Ge covered by a-Be0.6Zn0.4O1.63Zr0.18
functional: ML-r²SCAN with hybrid band edges
remark: a learned potential made the glass; this method failed a lab check
electron tunneling barrier: 2.41 eV

amorphous B0.7Ga0.3O1.29N0.14 on InSb
functional: ML-r²SCAN with hybrid band edges
remark: a learned potential made the glass; this method failed a lab check
electron tunneling barrier: 3.65 eV

amorphous Hf0.7La0.3O1.59N0.18 on Ga2AsSb
functional: ML-r²SCAN with hybrid band edges
remark: a learned potential made the glass; this method failed a lab check
electron tunneling barrier: 2.36 eV

InGaSb2 covered by a-Ga0.9Al0.1O1.5
functional: ML-r²SCAN with hybrid band edges
remark: a learned potential made the glass; this method failed a lab check
electron tunneling barrier: 0.90 eV